Learned estimates of DFT results for known or invented materials.

Calculations on La3BiSe2 (space group P-3m1) with ML-r2SCAN+rVV10 yield a formation energy of -1.93 eV/atom.